Learned estimates of DFT results (not calculations)

Crystal, Space group, Case, Method, Defect formation enthalpy ΔH_f [eV]
BeSiP2, "Pca21, no. 29", "neutral P monovacancy, P-rich", ML-r2SCAN, 3.58
Ni3Ti, "Pm-3m, no. 221", "neutral Ni monovacancy, Ni-rich", ML-r2SCAN, 1.89
AgMn2Sc2, "Cmmm, no. 65", "neutral Mn monovacancy, Mn-rich", ML-r2SCAN+rVV10, 1.18
AlNb2Sb, "P63/mmc, no. 194", "neutral Al monovacancy, Al-rich", ML-r2SCAN, 2.59
Mo3Ta2O14, "Pmn21, no. 31", "neutral O monovacancy, O-rich", ML-r2SCAN, 3.23
Fe2SiAg4MoSe8, "P-1, no. 2", "neutral Si monovacancy, Si-rich", ML-r2SCAN, 2.55
Cd2Pt2Sr3As4, "P-3m1, no. 164", "neutral Pt monovacancy, Pt-rich", ML-r2SCAN, 1.13
Nb3SrS6, "P63/mcm, no. 193", "neutral S monovacancy, S-rich", ML-r2SCAN, 3.75
ZrY2As3, "I4/mmm, no. 139", "neutral As monovacancy, As-rich", ML-r2SCAN, 3.71
Mg3WN4, "Cm, no. 8", "neutral N monovacancy, N-rich", ML-r2SCAN, 3.99
PdSr2Ge, "Amm2, no. 38", "neutral Sr monovacancy, Sr-rich", ML-r2SCAN, 2.16
Co4N, "Pm-3m, no. 221", "neutral Co monovacancy, Co-rich", ML-r2SCAN, 0.58
Mg2Sc2O5, P21/c, "neutral O vacancy, O-rich", ML-r2SCAN, 6.80
Pt3RhZr2, "Pmm2, no. 25", "neutral Rh monovacancy, Rh-rich", ML-r2SCAN, 1.63
GaZn11La, "C2/m, no. 12", "neutral La monovacancy, La-rich", ML-r2SCAN, 3.68
BiSe2, "C2/m, no. 12", "neutral Se monovacancy, Se-rich", ML-r2SCAN+D4, 0.65
C14H15ClO2S, "P-1, no. 2", "neutral O monovacancy, O-rich", ML-HSE06, 2.33
MoBiO4, "C2, no. 5", "neutral Mo monovacancy, Mo-rich", ML-r2SCAN, 4.67
Pt5Sn2V15Mg, "P4/mmm, no. 123", "neutral Mg monovacancy, Mg-rich", ML-r2SCAN, 2.04
TiSe7O16, "Immm, no. 71", "neutral Ti monovacancy, Ti-rich", ML-r2SCAN, 13.64
Co3ScB2, "P6/mmm, no. 191", "neutral Sc monovacancy, Sc-rich", ML-r2SCAN, 3.95
YSr3Cs3N6O9, "C2/m, no. 12", "neutral Y monovacancy, Y-rich", ML-r2SCAN, 11.37
La3Nd2YMg2O2, Pmc21, "neutral La vacancy, La-rich", ML-r2SCAN, 1.70
Sn5S6, R-3m, "neutral S vacancy, S-rich", ML-r2SCAN+D4, 1.22